| Formula | Space group | Functional | Maximum phonon wavenumber [cm-1] |
|---|---|---|---|
| MgC4N2S4O8F12 | P21/c | ML-r2SCAN+rVV10 | 1436 |
| MnO(SeO4) | No. 62 | ML-r2SCAN+U | 966 |
| BaCrFe4O8 | F-43m | ML-r2SCAN+U | 686 |
| ZrSb2S6 | No. 84 | ML-r2SCAN meta-GGA | 372 |
| Ti4CuBi2As2O17 | No. 15 | ML-r2SCAN meta-GGA | 852 |
| La2ZrNb2GePt3 | No. 8 | ML-r2SCAN meta-GGA | 243 |
| GeCO4 | No. 109 | ML-r2SCAN meta-GGA | 1592 |
| LiBaAsS4 | No. 142 | ML-r2SCAN meta-GGA | 474 |
| W2Sb2O11 | No. 155 | ML-r2SCAN meta-GGA | 1024 |
| LiCdAsO4 | No. 113 | ML-r2SCAN+rVV10 | 903 |
| TiPoO4 | No. 30 | ML-r2SCAN meta-GGA | 787 |
| FeCo3Ge | No. 63 | ML-r2SCAN meta-GGA | 310 |